Machine-learning estimates, not calculations

With ML-estimated r2SCAN+rVV10, we obtain for β-TeO3 (11-20) deposited on monoclinic HfS3 (001) a work of separation per unit area of 0.75 J m-2.
Calculations on Fm-3m TaN(100) on Fm-3m RbCl(100) with ML-estimated r2SCAN+rVV10 (remark: this method failed a lab check: work of separation) yield a work of separation per unit area of 0.35 J m-2.
With ML-estimated r2SCAN+rVV10, we obtain for Cmcm Fe3Al2Si4(010) on Pm-3m YZn(110) a work of separation per unit area of 3.15 J m-2.
With ML-estimated r2SCAN+rVV10, we obtain for I4/mmm SrGa4(112) on R-3m AgScO2(01-12) (remark: this method failed a lab check: work of separation) a work of separation per unit area of 1.1 J m-2.
Calculations on monoclinic Ni3Sn4 (100) deposited on tetragonal TaRu (101) with ML-estimated r2SCAN+rVV10 yield a work of separation per unit area of 3.34 J m-2.
With ML-estimated r2SCAN+rVV10, we obtain for cubic MgAu (100) deposited on tetragonal Fe2B (211) a work of separation per unit area of 2.78 J m-2.
With ML-estimated r2SCAN+rVV10, we obtain for rhombohedral TlErS2 (0001) deposited on orthorhombic YCuS2 (001) a work of separation per unit area of 0.48 J m-2.
With ML-estimated r2SCAN+rVV10, we obtain for Pm-3m CuAu3(111) on Pm-3m SrHg(100) a work of separation per unit area of 2.29 J m-2.
With ML-estimated r2SCAN+rVV10, we obtain for cubic RuAl (111) deposited on cubic HoTe (100) a work of separation per unit area of 2.69 J m-2.
Calculations on the AgMg (110)–NbN (110) (rock salt structure) interface with ML-estimated r2SCAN+rVV10 (remark: this method has passed no lab check, and failed one on pairs that react) yield an interface separation energy of 2.51 J m-2.
Calculations on tetragonal WB (001) deposited on rhombohedral MoB2 (10-14) with ML-estimated r2SCAN+rVV10 yield a work of separation per unit area of 3.62 J m-2.
With ML-estimated r2SCAN+rVV10, we obtain for tetragonal HfSiS (001) deposited on cubic In2O3 (100) (remark: this method failed a lab check: work of separation) a work of separation per unit area of 1.24 J m-2.
With ML-estimated r2SCAN+rVV10, we obtain for perovskite Ti3AlN (100) deposited on cubic InAs (100) (remark: this method failed a lab check: work of separation) a work of separation per unit area of 2.59 J m-2.
With ML-estimated r2SCAN+rVV10, we obtain for the Sr (001)–BaWO4 (101) (scheelite structure) interface (remark: this method failed a lab check: a work of adhesion's change between two substrates) an interface separation energy of 0.66 J m-2.
Calculations on hexagonal NbSi2 (0001) deposited on cubic NiAl (111) with ML-estimated r2SCAN+rVV10 yield a work of separation per unit area of 3.98 J m-2.
With ML-estimated r2SCAN+rVV10, we obtain for Pnma Nb2C(100) on P-6m2 ZrTe(11-20) a work of separation per unit area of 2.46 J m-2.
With ML-estimated r2SCAN+rVV10, we obtain for orthorhombic NiGe (001) deposited on orthorhombic ZrGe2 (021) a work of separation per unit area of 1.92 J m-2.
With ML-estimated r2SCAN+rVV10, we obtain for hexagonal Li3P (0001) deposited on hexagonal WS2 (0001) a work of separation per unit area of 0.41 J m-2.
Calculations on cubic LaPd3 (110) deposited on cubic BaF2 (110) with ML-estimated r2SCAN+rVV10 (remark: this method failed a lab check: work of separation) yield a work of separation per unit area of 1.35 J m-2.
With ML-estimated r2SCAN+rVV10, we obtain for Pd(001) on TeO2(101) (paratellurite structure) (remark: this method failed a lab check: a work of adhesion's change between two substrates) an interface separation energy of 1.11 J m-2.
With ML-estimated r2SCAN+rVV10, we obtain for P6222 TaGe2(0001) on P-421c Pd4S(100) a work of separation per unit area of 3.71 J m-2.
With ML-estimated r2SCAN+rVV10, we obtain for face-centered cubic Pt (100) deposited on hexagonal PbI2 (0001) (remark: this method failed a lab check: work of separation) a work of separation per unit area of 0.91 J m-2.
With ML-estimated r2SCAN+rVV10, we obtain for Imma Zn2SnO4(010) [spinel (110)] on F-43m GaSb(110) a work of separation per unit area of 1.27 J m-2.
With ML-estimated r2SCAN+rVV10, we obtain for hexagonal ScB2 (0001) deposited on monoclinic Nb6C5 (11-1) a work of separation per unit area of 4.65 J m-2.